Rough figures, taken from calculations and perturbed at random

{"compound": "hexagonal GaN", "system": "O_N substitutional defect paired with F at an interstitial site at nearest-neighbour distance", "method": "approximate HSE06", "remark": "F_i can rearrange into a lower defect", "binding energy of the neutral pair [eV]": 3.29}
{"compound": "3C-SiC", "system": "1NN complex of a vacancy left by a missing C atom with one B atom in place of a host C atom", "method": "approximate HSE06", "energy released by the reaction B_C(-1) + v_C(+1) → B_C–v_C(0) [eV]": 0.93}